Estimates from a network trained on simulations for possibly hypothetical materials (not simulated directly):

With ML-r²SCAN+rVV10, we obtain for cubic C14H12S6 (No. 223) a hole mass of 4.4 m_e.
Calculations on monoclinic K2VP2O8 (No. 12) with ML-r²SCAN+U yield a hole mass of 9.3 m_e.
With ML-r²SCAN+rVV10, without spin-orbit coupling, averaged at 300 K, over all directions, we obtain for CsRbLiNbS4 (I-4) a mean hole mass of 2.15 mₑ.
Calculations on Bi7TaO16 (P-1) with ML-r²SCAN yield a hole mass of 3.8 m_e.
Calculations on RbGdSe2S6 (P-1) with ML-r²SCAN+rVV10 yield a hole mass of 1.56 m_e.
With ML-r²SCAN, we obtain for monoclinic MnCs3O6 (No. 11) a hole mass of 13.6 m_e.
With ML-r²SCAN+rVV10, we obtain for orthorhombic HfZnCa2Se5 (No. 36) a hole mass of 0.82 m_e.
With ML-r²SCAN+U+rVV10, we obtain for Mn2PO9 (P21) a hole mass of 13.8 m_e.
With ML-r²SCAN+U, we obtain for monoclinic In2V3SbO10 (No. 9) a hole mass of 9.0 m_e.
Calculations on K4Na6S5O25 (Fdd2) with ML-r²SCAN yield a hole mass of 43 m_e.
Calculations on monoclinic SnURb2S4 (No. 10) with ML-r²SCAN+rVV10 yield a hole mass of 1.56 m_e.
Calculations on rhombohedral BiAlB2O6 (No. 167) with ML-r²SCAN yield a hole mass of 1.49 m_e.
With ML-r²SCAN, we obtain for monoclinic Bi2Na2B2TeO10 (No. 14) a hole mass of 3.5 m_e.
Calculations on triclinic MgNaKO2 (No. 1) with ML-r²SCAN yield a hole mass of 7.9 m_e.
With ML-r²SCAN, we obtain for tetragonal EuSrH2Cl2 (No. 99) a hole mass of 41 m_e.
With ML-r²SCAN, we obtain for orthorhombic SnGd2O5 (No. 55) a hole mass of 2.78 m_e.
With ML-r²SCAN, we obtain for K2Br4O11 (Imma) a hole mass of 4.1 m_e.
Calculations on C26H30N8O6S2 (P-1) with ML-r²SCAN+rVV10 yield a hole mass of 11.0 m_e.
Calculations on orthorhombic Bi2DyCsSe5 (No. 62) with ML-r²SCAN+rVV10 yield a hole mass of 1.34 m_e.
With ML-r²SCAN, we obtain for triclinic Re2NdLaCs4N8 (No. 2) a hole mass of 5.7 m_e.
With ML-r²SCAN, we obtain for tetragonal PtCoNaS4 (No. 140) a hole mass of 2.09 m_e.
With ML-r²SCAN, we obtain for monoclinic CdCu2Ge3S8 (No. 3) a hole mass of 1.36 m_e.
With ML-r²SCAN, we obtain for tetragonal Bi2YbO4Br (No. 123) a hole mass of 1.70 m_e.
With ML-r²SCAN, we obtain for monoclinic CrCu2O5 (No. 12) a hole mass of 4.1 m_e.